Neural-network predictions for possibly hypothetical materials (not simulated directly):

We ran ML-r2SCAN meta-GGA on Sn10AsIr7 (space group P6_322) and found that its ρ(300 K) is 54 μΩ·cm.